Approximate values from a learned model for real and hypothetical materials (not first-principles results):

Within ML-r2SCAN+rVV10, the GaLiSe₂ (111) surface in No. 115 is found to have an IP of 5.86 eV.
Within ML-r2SCAN meta-GGA, the CdK₂GeTeSeS₂ (110) surface in No. 8 is found to have an IP of 4.20 eV.
Within ML-r2SCAN+rVV10, the (0001) surface of SrBi2Te4 in R-3m is found to have an IP of 5.76 eV.
The (100) surface of FeCl3 in P21/m was studied in ML-r2SCAN+U, where its IP equals 7.95 eV.
Within ML-r2SCAN meta-GGA, the IrCsSe₂ (011̄1) surface in No. 164 is found to have an IP of 3.14 eV.
Within ML-r2SCAN+rVV10, the SnAlInO₅ (010) surface in No. 10 is found to have an IP of 7.21 eV.
Within ML-r2SCAN meta-GGA, the (001) surface of K2TeSe3 in Cm is found to have an IP of 4.60 eV.
the IrMnBiNiO₆ (102̄) surface in No. 4 was studied in ML-r2SCAN meta-GGA, where its IP equals 4.40 eV.
Within ML-r2SCAN meta-GGA, the (111) surface of LiGaTe2 in Pna21 is found to have an IP of 5.50 eV.
the In₂Sr₃Ge₃O₁₂ garnet (110) surface was studied in ML-r2SCAN+rVV10, where its IP equals 5.40 eV.
Within ML-r2SCAN+U+rVV10, the CuSmO₂ (010) surface in No. 15 (remark: 4f levels left out) is found to have an IP of 4.32 eV.
Within ML-r2SCAN+rVV10, the (001) surface of (NO2)NbF6 in Cmmm is found to have an IP of 10.01 eV.
Within ML-r2SCAN+U, the MnGeTeO₆ (100) surface in No. 102 is found to have an IP of 6.87 eV.
Within ML-r2SCAN+rVV10, the Cs₂Te₃ (011) surface in No. 62 is found to have an IP of 3.68 eV.
Within ML-r2SCAN+U, the MnBe₂Gd₂Si₂O₁₀ (011) surface in No. 14 is found to have an IP of 5.21 eV.
The (100) surface of ScInF6 in Pmmm was studied in ML-r2SCAN meta-GGA, where its IP equals 9.99 eV.
the Sn₂BiAgSe₆ (011) surface in No. 2 was studied in ML-r2SCAN+rVV10, where its IP equals 5.52 eV.
Within ML-r2SCAN+rVV10, the AgRbSe₂ (100) surface in No. 127 is found to have an IP of 5.40 eV.
Within ML-r2SCAN meta-GGA, the BeMg₃O₄ (102) surface in No. 121 is found to have an IP of 5.68 eV.
the GaTlS₂ (110) surface in No. 140 was studied in ML-r2SCAN meta-GGA, where its IP equals 4.87 eV.
The (101) surface of AgAlCl4 in P-42c was studied in ML-r2SCAN+rVV10, where its IP equals 7.29 eV.
Within ML-r2SCAN meta-GGA, the C₁₄H₂₁NO (101̄) surface in No. 4 is found to have an IP of 5.01 eV.
Within ML-r2SCAN meta-GGA, the TiO₂ (110) surface in No. 87 is found to have an IP of 7.79 eV.
Within ML-r2SCAN meta-GGA, the (001) surface of SnP in C2/c is found to have an IP of 4.95 eV.
Within ML-r2SCAN meta-GGA, the WAcO₄Cl (131̄) surface in No. 14 is found to have an IP of 7.63 eV.
Within ML-r2SCAN meta-GGA, the GaBCl₄ (110) surface in No. 121 is found to have an IP of 7.44 eV.
The (11-20) surface of GaIn4As5 in R3m was studied in ML-r2SCAN+rVV10, where its IP equals 5.11 eV.
the Sn₈InLi₆Cl₂₄ (100) surface in No. 5 was studied in ML-r2SCAN meta-GGA, where its IP equals 6.36 eV.
Within ML-r2SCAN+rVV10, the Sc₂MoO₁₂Se₃ (001) surface in No. 2 is found to have an IP of 7.25 eV.
the MnInO₃ (101̄) surface in No. 12 was studied in ML-r2SCAN meta-GGA, where its IP equals 5.32 eV.
Within ML-r2SCAN meta-GGA, the MoBiO₄Br (010) surface in No. 2 is found to have an IP of 7.71 eV.
Within ML-r2SCAN+U, the IrLaSiO₅ (010) surface in No. 23 is found to have an IP of 5.18 eV.